# Values estimated by a neural network

ML-r2SCAN with hybrid band edges gives amorphous Hf2Nb2O9 on 4H-SiC (remark: a learned potential made the glass; this method failed a lab check) a conduction band discontinuity (barrier for electrons) of 0.02 eV.

ML-r2SCAN with hybrid band edges predicts that the samarium tantalate/1L tungsten disulfide insulator-semiconductor interface (remark: a learned potential made the glass; this method failed a lab check; 4f levels left out) has a conduction band discontinuity (barrier for electrons) of 1.92 eV.

ML-r2SCAN with hybrid band edges predicts that the Hf₂N₂O₉/1L molybdenum disulfide insulator-semiconductor interface (remark: a learned potential made the glass; this method failed a lab check) has a conduction band discontinuity (barrier for electrons) of 1.32 eV.

ML-r2SCAN with hybrid band edges predicts that the Ta₀.₈Si₀.₂O₁.₆/gallium nitride insulator-semiconductor interface (remark: a learned potential made the glass; this method failed a lab check) has a conduction band discontinuity (barrier for electrons) of 1.39 eV.

ML-r2SCAN with hybrid band edges predicts that amorphous Ca0.9Se0.1O1.1 on InP (remark: a learned potential made the glass; this method failed a lab check) has a conduction band discontinuity (barrier for electrons) of 1.97 eV.

ML-r2SCAN with hybrid band edges predicts that amorphous B0.8Ge0.2O1.6 on GaN (remark: a learned potential made the glass; this method failed a lab check) has a conduction band discontinuity (barrier for electrons) of 3.57 eV.

ML-r2SCAN with hybrid band edges gives amorphous La0.7In0.3O1.5 on GaN (remark: a learned potential made the glass; this method failed a lab check) a conduction band discontinuity (barrier for electrons) of 0.48 eV.

ML-r2SCAN with hybrid band edges predicts that amorphous Ba0.8Sn0.2O1.2 on GaSb (remark: a learned potential made the glass; this method failed a lab check) has a conduction band discontinuity (barrier for electrons) of 1.26 eV.

ML-r2SCAN with hybrid band edges predicts that the P₀.₇Al₀.₃O₁.₆N₀.₄/gallium nitride insulator-semiconductor interface (remark: a learned potential made the glass; this method failed a lab check) has a conduction band discontinuity (barrier for electrons) of 4.09 eV.

ML-r2SCAN with hybrid band edges predicts that amorphous B0.9Ga0.1O1.5 on monolayer MoS2 (remark: a learned potential made the glass; this method failed a lab check) has a conduction band discontinuity (barrier for electrons) of 3.14 eV.

ML-r2SCAN with hybrid band edges predicts that the Ti₀.₉Sc₀.₁O₁.₉₅/gallium nitride insulator-semiconductor interface (remark: a learned potential made the glass; this method failed a lab check) has a conduction band discontinuity (barrier for electrons) of 0.66 eV.

ML-r2SCAN with hybrid band edges predicts that the Zn₀.₆Lu₀.₄O₁.₂/gallium nitride insulator-semiconductor interface (remark: a learned potential made the glass; this method failed a lab check) has a conduction band discontinuity (barrier for electrons) of 0.09 eV.

ML-r2SCAN with hybrid band edges gives amorphous Al0.9Si0.1O1.13N0.28 on monolayer MoSe2 (remark: a learned potential made the glass; this method failed a lab check) a conduction band discontinuity (barrier for electrons) of 1.62 eV.

ML-r2SCAN with hybrid band edges predicts that the Ho₀.₇Al₀.₃O₁.₅/4H-SiC insulator-semiconductor interface (remark: a learned potential made the glass; this method failed a lab check; 4f levels left out) has a conduction band discontinuity (barrier for electrons) of 0.39 eV.

ML-r2SCAN with hybrid band edges gives the Hf₀.₈Y₀.₂O₁.₉/indium phosphide insulator-semiconductor interface (remark: a learned potential made the glass; this method failed a lab check) a conduction band discontinuity (barrier for electrons) of 2.63 eV.

ML-r2SCAN with hybrid band edges predicts that the Si₀.₈Ca₀.₂O₁.₈/gallium nitride insulator-semiconductor interface (remark: a learned potential made the glass; this method failed a lab check) has a conduction band discontinuity (barrier for electrons) of 3.57 eV.

ML-r2SCAN with hybrid band edges gives the Si₀.₈Nd₀.₂O₁.₉/gallium nitride insulator-semiconductor interface (remark: a learned potential made the glass; this method failed a lab check; 4f levels left out) a conduction band discontinuity (barrier for electrons) of 3.48 eV.

ML-r2SCAN with hybrid band edges predicts that amorphous Pb0.9Mg0.1O1.9 on GaN (remark: a learned potential made the glass; this method failed a lab check) has a conduction band discontinuity (barrier for electrons) of 0.04 eV.

ML-r2SCAN with hybrid band edges gives amorphous TaTmO4 on 4H-SiC (remark: a learned potential made the glass; this method failed a lab check; 4f levels left out) a conduction band discontinuity (barrier for electrons) of 0.34 eV.

ML-r2SCAN with hybrid band edges gives the barium zirconate/1L tungsten disulfide insulator-semiconductor interface (remark: a learned potential made the glass; this method failed a lab check) a conduction band discontinuity (barrier for electrons) of 3.16 eV.

ML-r2SCAN with hybrid band edges gives amorphous Hf0.5Si0.5O1.71N0.19 on monolayer WS2 (remark: a learned potential made the glass; this method failed a lab check) a conduction band discontinuity (barrier for electrons) of 1.97 eV.

ML-r2SCAN with hybrid band edges gives the Si₀.₅Y₀.₅O₁.₅N₀.₁₇/SiGe insulator-semiconductor interface (remark: a learned potential made the glass; this method failed a lab check) a conduction band discontinuity (barrier for electrons) of 2.53 eV.

ML-r2SCAN with hybrid band edges predicts that the Ho₀.₇Pr₀.₃O₁.₂₉N₀.₁₄/indium phosphide insulator-semiconductor interface (remark: a learned potential made the glass; this method failed a lab check; 4f levels left out) has a conduction band discontinuity (barrier for electrons) of 2.14 eV.

ML-r2SCAN with hybrid band edges predicts that the Zr₀.₈Si₀.₂O₁.₇₁N₀.₁₉/4H-SiC insulator-semiconductor interface (remark: a learned potential made the glass; this method failed a lab check) has a conduction band discontinuity (barrier for electrons) of 0.47 eV.

ML-r2SCAN with hybrid band edges gives amorphous Lu0.9Mg0.1O1.45 on monolayer MoSe2 (remark: a learned potential made the glass; this method failed a lab check) a conduction band discontinuity (barrier for electrons) of 2.76 eV.

ML-r2SCAN with hybrid band edges predicts that the Si₀.₇Lu₀.₃O₁.₁₃N₀.₄₈/gallium nitride insulator-semiconductor interface (remark: a learned potential made the glass; this method failed a lab check) has a conduction band discontinuity (barrier for electrons) of 2.70 eV.

ML-r2SCAN with hybrid band edges gives the Zn₀.₆In₀.₄O₁.₂/4H-SiC insulator-semiconductor interface (remark: a learned potential made the glass; this method failed a lab check) a conduction band discontinuity (barrier for electrons) of -1.85 eV.

ML-r2SCAN with hybrid band edges gives the Sr₀.₇Zr₀.₃O₁.₃/gallium phosphide insulator-semiconductor interface (remark: a learned potential made the glass; this method failed a lab check) a conduction band discontinuity (barrier for electrons) of 1.00 eV.

ML-r2SCAN with hybrid band edges gives the Nb₀.₇Zr₀.₃O₂.₃₅/4H-SiC insulator-semiconductor interface (remark: a learned potential made the glass; this method failed a lab check) a conduction band discontinuity (barrier for electrons) of -0.15 eV.

ML-r2SCAN with hybrid band edges gives the ScS₁.₂₉N₀.₁₄/silicon insulator-semiconductor interface (remark: a learned potential made the glass; this method failed a lab check) a conduction band discontinuity (barrier for electrons) of 0.94 eV.

ML-r2SCAN with hybrid band edges predicts that amorphous Tm0.7Ge0.3O1.65 on GaN (remark: a learned potential made the glass; this method failed a lab check; 4f levels left out) has a conduction band discontinuity (barrier for electrons) of 1.44 eV.

ML-r2SCAN with hybrid band edges predicts that the calcium selenide/1L molybdenum diselenide insulator-semiconductor interface (remark: a learned potential made the glass; this method failed a lab check) has a conduction band discontinuity (barrier for electrons) of 1.94 eV.